Machine-learning estimates, not calculations

Within surrogate HSE06, the K$_{\mathrm{i}}$-Au$_{\mathrm{C}}$ complex in C (carbon) (Fd$\bar{3}$m, cubic) (remark: shallow levels aren't counted) is found to have a transition level above valence band (0/-1) of 2.81 eV.
Within estimated HSE06, the Mn$_{\mathrm{i}}$-Y$_{\mathrm{Al}}$ complex in AlN (aluminum nitride) (remark: shallow levels aren't counted) is found to have a transition level above valence band (+3/+2) of 0.71 eV.
Ge on Sc's site next to Ta on Sc's site in cubic Sc2O3 (Ia-3) was studied in ML-estimated HSE06, where its binding energy (positive if they attract) (between neutral defects) equals 2.12 eV.
The V$_{\mathrm{O}}$-Mo$_{\mathrm{Hf}}$ complex in hafnon (hafnium silicate) was studied in estimated HSE06 (remark: shallow levels aren't counted), where its transition level above valence band (0/-1) equals 4.94 eV.